Estimated by a model fitted to DFT

Q: What does ML-predicted r2SCAN+rVV10 give for a Li (110)/MgF2 (100) stack (remark: this method failed a lab check: work of separation)?
A: The interface separation energy is 0.64 J/m^2.

Task: estimate the ML-predicted r2SCAN+rVV10 result for an Ag2O (110)/Cu3TaS4 (110) stack.
Answer: interface separation energy 1.29 J/m^2

Task: estimate the ML-predicted r2SCAN+rVV10 result for Pnma Ba3GeO(010) on R-3c LaAlO3(01-12).
Answer: interface separation energy 2.67 J/m^2

Q: What does ML-predicted r2SCAN+rVV10 give for a PrHg (111)/Ru5Si3 (100) stack?
A: The interface separation energy is 3.5 J/m^2.

Q: What does ML-predicted r2SCAN+rVV10 give for Fm-3m Al(110) on R-3m Sb(01-15)?
A: The interface separation energy is 0.91 J/m^2.

Q: What does ML-predicted r2SCAN+rVV10 give for a ZnTe (111)A/hexagonal CdSe (0001)A stack?
A: The interface separation energy is 0.75 J/m^2.

Task: estimate the ML-predicted r2SCAN+rVV10 result for a cubic CuI (110)/hexagonal CdSe (11-20) stack.
Answer: interface separation energy 0.24 J/m^2

Task: estimate the ML-predicted r2SCAN+rVV10 result for Fm-3m Pd(110) on I41/amd Mo2N(100).
Answer: interface separation energy 3.55 J/m^2

Q: What does ML-predicted r2SCAN+rVV10 give for a ZrB12 (111)/TiRu (110) stack?
A: The interface separation energy is 5.56 J/m^2.

Q: What does ML-predicted r2SCAN+rVV10 give for a PdSi (011)/Nb4N5 (100) stack?
A: The interface separation energy is 1.93 J/m^2.

Task: estimate the ML-predicted r2SCAN+rVV10 result for a MgAu (100)/RuAl2 (111) stack (remark: this method failed a lab check: work of separation).
Answer: interface separation energy 2.85 J/m^2

Task: estimate the ML-predicted r2SCAN+rVV10 result for a Be (10-11)/TiAl (110) stack.
Answer: interface separation energy 3.12 J/m^2

Task: estimate the ML-predicted r2SCAN+rVV10 result for a Ba2Nb5O9 (001)/BaMg2Bi2 (0001) stack (remark: this method failed a lab check: work of separation).
Answer: interface separation energy 1.11 J/m^2

Q: What does ML-predicted r2SCAN+rVV10 give for Fm-3m Pd(111) on Fm-3m La(100)?
A: The interface separation energy is 4.23 J/m^2.

Q: What does ML-predicted r2SCAN+rVV10 give for P63/mmc Ti(0001) on Pm-3m NbO(110)?
A: The interface separation energy is 3.27 J/m^2.

Q: What does ML-predicted r2SCAN+rVV10 give for a VTc (100)/HgIn (10-14) stack?
A: The interface separation energy is 3.02 J/m^2.

Q: What does ML-predicted r2SCAN+rVV10 give for P63/mmc Ho(10-10) on Pnma Pt2Ge3(201)?
A: The interface separation energy is 3.36 J/m^2.

Q: What does ML-predicted r2SCAN+rVV10 give for Ca(111) on BiOCl(001) (matlockite structure) (remark: this method failed a lab check: a work of adhesion's change between two substrates)?
A: The work of interfacial separation per unit area is 0.82 J/m^2.

Task: estimate the ML-predicted r2SCAN+rVV10 result for a Mn2Au (001)/Ag2O (100) stack (remark: this method failed a lab check: work of separation).
Answer: interface separation energy 3.51 J/m^2

Q: What does ML-predicted r2SCAN+rVV10 give for a Cu2ZnSiS4 (010)/Li2Se (111) stack?
A: The interface separation energy is 0.33 J/m^2.

Task: estimate the ML-predicted r2SCAN+rVV10 result for a PrMg2 (111)/V2GaC (0001) stack.
Answer: interface separation energy 2.87 J/m^2

Task: estimate the ML-predicted r2SCAN+rVV10 result for Cmcm HfTe5(010) on Fm-3m Al(110).
Answer: interface separation energy 0.53 J/m^2

Q: What does ML-predicted r2SCAN+rVV10 give for a CuS2 (100)/PrOBr (001) stack (remark: this method failed a lab check: work of separation)?
A: The interface separation energy is 0.49 J/m^2.

Task: estimate the ML-predicted r2SCAN+rVV10 result for Pm-3m HoHg(110) on Pnma Ru2Si(100).
Answer: interface separation energy 3.58 J/m^2